## Sr2UAg2HgSe7 (C2/m)
ML-r2SCAN+rVV10 results
formation energy per atom including spin-orbit coupling: -1.2 eV per atom

## NbMoN (I4_1md)
ML-DFT (r2SCAN) results
C33: 525 GPa

## Nb4MoSe9S (R3m)
ML-r2SCAN+rVV10 results
Fermi-level spin polarization: -44 %

## SrY6Lu2 (P-62m)
ML-DFT (r2SCAN) results
C44: 24 GPa

## ScCl3 (R-3), T = 300 K
ML-r2SCAN+rVV10 results
median MFP of heat-carrying phonons: 15 nm

## Hf4Ni11Rh3 (Im-3m)
ML-DFT (r2SCAN) results
ρ_calc: 12 g/cc

## MgV3ZnRu2Rh5 (R3m)
ML-DFT (r2SCAN) results
imaginary part of the dielectric constant due to interband transitions at 1.25 eV: 47

## La6CuBiCSe8 (P1)
ML-r2SCAN+rVV10 results
C66: 28 GPa